* SrTa2V2O11 [Cm]: ML-r2SCAN0 optical dielectric constant 3.64
* orthorhombic gallium aluminum oxide (Ga2Al4O9) [#38]: ML-HSE06 optical dielectric constant 3.08